Approximate values: calculated results with some random noise added.

Note on V_O in sinoite (Si₂N₂O): (2+/0) charge transition level above the VBM with approximate r2SCAN meta-GGA is 0.98 eV.
Method: approximate r2SCAN+rVV10 with HSE06 band edges; property: conduction band offset ΔEc (positive if lower in In₂Se₃-tet); structure: monolayer antimonene stacked on monolayer In2Se3-tet; value: about 0.1 eV.
Question: For Mg on In's site next to Mg on In's site in bixbyite In2O3 (Ia-3), what is the (0/2-) charge transition level above the VBM in approximate PBE0? Answer: about 1.67 eV.
If approximate r2SCAN meta-GGA is used for the Se impurity in Ru at T = 550 K, the resulting most negative segregation energy is -1.7 eV.
The conduction band offset ΔEc (positive if lower in HfSe₂) for MoTeS on HfSe2, according to approximate r2SCAN+rVV10 with HSE06 band edges, is -0.06 eV.
We report the approximate HSE06 hybrid DFT E(impurity in Si₀.₇₅Ge₀.₂₅) − E(impurity in Si) for Si₀.₇₅Ge₀.₂₅ on (001) Si with Bi substitution for either Ge or Si at the interface (1.69×10¹⁴ atoms/cm²) (remark: the alloy is an ordered stand-in) as 0.0 eV.
Density functional theory with approximate r2SCAN meta-GGA puts the interface segregation energy with respect to a bulk-like site in GaAs for P_As at the Al₀.₅Ga₀.₅As/GaAs(001) interface (0.78×10¹⁴ atoms/cm²) at about 0.0 eV.
Within approximate r2SCAN with HSE06 band edges, the Schottky barrier Φp for 3C-SiC(001) covered by LaCu₂ (remark: this method failed its lab check) comes to 1.5 eV.
Turning to the Ru (10-13) GB + C interstitial (site #1), the approximate r2SCAN (VASP, on a learned potential's structure, mesh ang: 32) grain boundary segregation energy per defect amounts to -0.90 eV.
The table lists the approximate r2SCAN meta-GGA change in band lineup (AlN minus GaN) for Al- or Ga-site Fe at the AlN-on-GaN(0001) interface (2.85×10¹⁴ atoms/cm²) as about -0.07 eV.
The value we adopt for the approximate r2SCAN meta-GGA interface segregation energy with respect to a bulk-like site in Si₀.₂₅Ge₀.₇₅ of Ge on (001)-oriented Si₀.₂₅Ge₀.₇₅ with Tl occupying Ge or Si lattice sites at the interface (1.59×10¹⁴ atoms/cm²) (remark: the alloy is an ordered stand-in) is -0.13 eV.
Here the conduction band offset ΔEc (positive if lower in BiClTe) for monolayer BiI₃ stacked on monolayer BiClTe is given by approximate r2SCAN+rVV10 with HSE06 band edges as about 0.07 eV.
For Mg migration by the vacancy mechanism in Nb (Im-3m, bcc, on Nb's site, paired with a vacancy of Nb), we find the approximate r2SCAN meta-GGA formation energy ΔEf per vacancy to be about 2.8 eV.
The migration barrier for 3D diffusion that approximate r2SCAN meta-GGA assigns to Alᵢ migration in MgO (charge state +3) is about 1.0 eV.
We consider V_Al in AlN (remark: v_Al can rearrange into a lower defect), for which the approximate HSE06 hybrid DFT (1-/2-) charge transition level below the CBM is 2.80 eV.
For a nearest-neighbor Ga_Ge–N_O pair in rutile GeO₂, we find the approximate HSE06 hybrid DFT metastable (1+/0) charge transition level below the CBM to be about 2.42 eV.
